Surrogate-model predictions

| crystal | case | functional | binding energy (positive if they attract) (N_i(+2) + N_i(+2) → N_i–N_i(+4)) [eV] |
|---|---|---|---|
| baddeleyite-type HfO2 | extra N atom between lattice sites immediately neighbouring a single N interstitial | surrogate HSE06 | -0.1 |